Machine-learning estimates, not calculations

ML-r2SCAN+rVV10 gives tantalum(110) in contact with vanadium monoboride (111) (remark: this method has passed no lab check, and failed one on pairs that react) an ideal work of separation of 5.08 J/m^2.
ML-r2SCAN+rVV10 gives Fm-3m Pt(110) on Fm-3m ThGe(100) an ideal work of separation of 4.17 J/m^2.
ML-r2SCAN+rVV10 gives Im-3m Cr(110) on I4/mcm Nb5Ge3(110) an ideal work of separation of 3.96 J/m^2.
ML-r2SCAN+rVV10 gives zinc(0001) in contact with titanium carbide (001) (remark: this method has passed no lab check, and failed one on pairs that react) an ideal work of separation of 1.79 J/m^2.
ML-r2SCAN+rVV10 predicts that P63/mmc AgCoO2(0001) on R-3 CaSnF6(01-12) has an ideal work of separation of 0.5 J/m^2.
ML-r2SCAN+rVV10 gives the tetragonal Hf3Ge2(110)/tetragonal pentatantalum trisilicide (101) interface an ideal work of separation of 4.24 J/m^2.
ML-r2SCAN+rVV10 gives Pm-3m NbRh3(100) on C2/m NbTe2(20-1) an ideal work of separation of 2.02 J/m^2.
ML-r2SCAN+rVV10 gives the β′-NbRu(101)/orthorhombic ditungsten carbide (111) interface an ideal work of separation of 4.71 J/m^2.
ML-r2SCAN+rVV10 predicts that Pmmn Cu3Al(100) on Fm-3m Co(110) has an ideal work of separation of 3.35 J/m^2.
ML-r2SCAN+rVV10 predicts that the tetragonal molybdenum disilicide (001)/rhombohedral nickel subsulfide (10-11) interface has an ideal work of separation of 2.09 J/m^2.
ML-r2SCAN+rVV10 predicts that Cu(111) on Ti-ended CaTiO3(010) (orthorhombic perovskite structure) (remark: this method failed a lab check: a work of adhesion's change between two substrates) has an ideal work of separation of 1.13 J/m^2.
ML-r2SCAN+rVV10 gives the hexagonal strontium(0001)/triclinic HZO(001) [baddeleyite (001)] interface (remark: this method failed a lab check: work of separation) an ideal work of separation of 1.42 J/m^2.